Within ML-r2SCAN+rVV10, B3 AlSb(110) on a tetragonal SnO₂(110) substrate, fit 2 (remark: this method failed a lab check) is found to have a work of separation of 1.5 J/m².
amorphous Ba83Hf9Al8 oxide was studied in ML-r2SCAN+rVV10 (remark: a learned potential made the glass), where its formation energy equals -3.0 eV/atom.
a-In₁₈Ge₃₁Se₅₁ (at.%) was studied in ML-r2SCAN+rVV10 (remark: a learned potential made the glass), where its Young's modulus equals 33 GPa.
Within ML-r2SCAN, La₃Cu on top of SiO₂ (remark: a learned potential made the glass; this method failed a lab check) is found to have an effective work function of 3.2 eV.
Within ML-r2SCAN+rVV10, the (100) surface plane of La₆GaP₂ (Immm) is found to have a surface energy of 1.0 J/m².
amorphous Si51Al49 oxynitride with 30% N was studied in an ML model of a learned potential, where its density equals 2.8 g/cm³.
Within ML-HSE06, BPH6 (R3) is found to have an electronic permittivity of 2.5.
Within an ML model of a learned potential, a-(TiO₂)₀.₄₆(MgO)₀.₄₄(SiO₂)₀.₁ is found to have a density of 3.7 g/cm³.